{"formula": "CuC2S2O6F6 (2L)", "xc": "ML-r2SCAN+rVV10", "remark": "this method failed a lab check", "work of separation W_sep [J/m2]": 0.162}
{"formula": "TiNbTe4 (2L)", "xc": "ML-r2SCAN+rVV10", "remark": "this method failed a lab check", "work of separation W_sep [J/m2]": 0.371}